Predictions of a model fitted to DFT.

With ML-r²SCAN+rVV10 with HSE06 band edges, we obtain for ZrS₂(0001) on a GaP(110) substrate a valence band offset of ZrS₂ with respect to GaP of -0.92 eV.
With ML-r²SCAN+rVV10 with HSE06 band edges, we obtain for Ga₂AsP(100) [zincblende (110)] on a cubic PbTiO₃(110) substrate a valence band offset of Ga₂AsP with respect to PbTiO₃ of 2.35 eV.
Calculations on Fm-3m KBr(110) on P4/nmm BaHfN2(001) with ML-r²SCAN+rVV10 with HSE06 band edges yield a valence band offset of KBr with respect to BaHfN₂ of -3.45 eV.
Calculations on Cmcm Sr2Ta2O7(010) on F-43m LiAlSi(100) with ML-r²SCAN+rVV10 with HSE06 band edges yield a valence band offset of Sr₂Ta₂O₇ with respect to LiAlSi of -4.11 eV.
Calculations on YAlO₃(100) on a monoclinic BiVO₄(010) substrate with ML-r²SCAN+rVV10 with HSE06 band edges yield a valence band offset of YAlO₃ with respect to BiVO₄ of -0.50 eV.
Calculations on rhombohedral InSe(0001) on an YTaO₄(111̄) substrate with ML-r²SCAN+rVV10 with HSE06 band edges yield a valence band offset of InSe with respect to YTaO₄ of 2.44 eV.
With ML-r²SCAN+rVV10 with HSE06 band edges, we obtain for C2/c GdNbO4(110) on Fd-3m Si(111), fit 4 (remark: 4f levels left out) a valence band offset of GdNbO₄ with respect to Si of -3.41 eV.
Calculations on InGaSb₂(001) [zincblende (100)] on a ZnSe(100) substrate with ML-r²SCAN+rVV10 with HSE06 band edges yield a valence band offset of InGaSb₂ with respect to ZnSe of 1.37 eV.